Machine-learning estimates (not first-principles results)

an ML model of the study of a defect (r2SCAN, against HSE06's band edges) predicts that interstitial H in HoNiBi (F-43m) (remark: further charges may be stable) has a defect's formation energy in mid-gap, under the growth that favours it of 1.4 eV.
ML-r2SCAN+U predicts that triclinic Cs2Rb4Np2TeO12 (P-1, #2) (remark: without LO-TO splitting) has a top optical phonon of 792 cm⁻¹.
ML-DFT-r2SCAN predicts that orthorhombic Ta3GaC(110) surface (Cmcm, #63) has a surface energy of 2.6 J/m².
ML-r2SCAN+rVV10 predicts that tetragonal SrBeAg2(001) surface (I4/mmm, #139) has a surface energy of 0.7 J/m².